A: CuYSiSe4 has an ML-estimated surface electron affinity of 3.7 eV.